## monolayer PtTe2 on Zn(10-10)
ML-r2SCAN+rVV10 results
ideal work of separation (unrelaxed): 0.5 J m⁻²